Estimates, from a fitted model

Columns: ML-estimated elastic constant C33 [GPa]; ML-estimated Debye temperature Θ_D [K]; ML-estimated volume per atom [Å³/atom]; ML-estimated shear modulus [gigapascals]
Ni2TmB2Ge is 269 385 12.08 72
Al0.71Sc0.29N is 251 770 11.14 95
erbium orthoniobate (ErNbO4) (I4_1/amd) is 321 415 12.62 62
SrMgC2O6 is 98 492 11.31 40.4
Bi3ZnF11 is 90 266 13.94 27.2
AgInZnSe3 is 85 197 25.7 17.9
MoS0.08Se1.92 is 51 258 20.0 34.0
TlKO2 (R-3m) is 127 287 15.70 35.7
Ti3Ni2 is 227 397 14.44 59
Dy0.8Sc0.2 (P6_3/mmc) is 79 191 30.0 24.9
Ni2GaLuB2 is 280 416 11.86 84
Cr1.11Te0.75S0.25 is 116 216 19.68 24.1
AuSrGa is 72 197 24.4 21.3
Mg0.98Co0.02H2O2 is 49.0 578 8.15 37.3
Na6WN4 is 90 366 15.28 26.4
EuSc2 is 60 208 31.3 18.4
Li3NaCr2O8 is 90 423 12.51 22.6
PtAlTa is 294 314 16.90 86
TlNiCl3 is 61 177 23.6 12.4
Zn5Rh4O11 is 261 394 10.76 56
In3Ce2P5 is 117 285 24.2 34.8
Hf2As2O is 164 231 20.3 36.8
Mg0.044Zr0.011Hf0.033Al0.912N is 334 839 10.77 110
Sr7H9I4Cl is 39.3 240 22.2 20.2
Mg0.063Zr0.063Al0.874N0.2As0.8 is 137 370 20.2 37.8
TlSmS2 is 82 206 26.7 25.0
BiCs3Se3 is 32.3 113 41.4 6.7
Ag0.94Cu0.06GaS2 is 81 259 21.2 21.4
YMn0.89Ti0.11O3 is 263 508 12.00 71
dicobalt trioxide (Co2O3) is 372 619 8.95 113
Nb2.2P0.8S6Yb is 149 317 18.97 44.1